Surrogate-model predictions for known or invented materials (not calculations):

ML-r2SCAN on a learned potential's paths run on AlAs [P63mc], As migration by the vacancy mechanism, charge: -3, path: the easiest finished: migration barrier = 2.04 eV
ML-HSE06 on a learned potential's paths run on Sr3Ti2O7 [I4/mmm], Sr migration by the interstitial mechanism, charge: 2, path: the easiest finished: migration barrier = 1.18 eV
ML-r2SCAN on a learned potential's paths run on Ti3IrO8 (titanium iridium oxide) [#71], vacancy-mediated O self-diffusion, path: the easiest finished: migration barrier = 1.29 eV
ML-r2SCAN on a learned potential's paths run on HfNi3Ga2 intermetallic [#194], Ga_i migration, path: the easiest finished: migration barrier = 0.46 eV
ML-r2SCAN on a learned potential's paths run on Ca3Y(CP2)2F5 [Cm], F migration by the interstitial mechanism, charge: -1, path: the easiest finished: migration barrier = 0.50 eV
ML-r2SCAN+rVV10 on a learned potential's paths run on KSn5Cl11 (potassium tin chloride) [#12], K_i migration, ion charge: 1, path: the easiest finished: migration barrier = 0.45 eV
ML-r2SCAN on a learned potential's paths run on CsNdBe2Zn2S6 [#26], vacancy-mediated Be self-diffusion, ion charge: 2, path: the easiest finished: migration barrier = 1.38 eV
ML-r2SCAN on a learned potential's paths run on Tl2CaSiO4 [#20], Si_i migration, ion charge: 2, path: the easiest finished: migration barrier = 1.03 eV
ML-HSE06 on a learned potential's paths run on K3SbO3 [#198], vacancy-mediated K self-diffusion, ion charge: 2, path: the easiest finished: migration barrier = 0.41 eV
ML-HSE06 on a learned potential's paths run on BaZr3O4F6 [P-1], F migration by the vacancy mechanism, charge: -1, path: the easiest finished: migration barrier = 0.63 eV
ML-HSE06 on a learned potential's paths run on CsNa2CuBr4 (cesium sodium copper bromide) [#63], Cu_i migration, ion charge: 1, path: the easiest finished: migration barrier = 0.15 eV
ML-HSE06 on a learned potential's paths run on BScP2 [#33], vacancy-mediated Sc self-diffusion, ion charge: 3, path: the easiest finished: migration barrier = 1.45 eV